Estimated by a model fitted to DFT

compound; theory; remark; work of separation [J m-2]
Pt (111) on top of YGe3 (010); surrogate r2SCAN+rVV10; -; 4.05
Bi3Se4 (0001) on top of Bi2O2Se (112); surrogate r2SCAN+rVV10; this method failed a lab check: work of separation; 0.31
interface between Pd (001) and CrB-type YSi (111); surrogate r2SCAN+rVV10; this method has passed no lab check, and failed one on pairs that react; 3.93
Zr5Al3C (10-10) on top of ZrGe (110); surrogate r2SCAN+rVV10; -; 2.88
Bi2Ir2O7 (110) on top of ScB12 (110); surrogate r2SCAN+rVV10; -; 3.5
HfSiS (001) on top of TiAl (001); surrogate r2SCAN+rVV10; -; 2.76
Tb (0001) on top of HfB2 (10-11); surrogate r2SCAN+rVV10; -; 3.52
Ti5Te4 (100) on top of MnIr (112); surrogate r2SCAN+rVV10; -; 1.98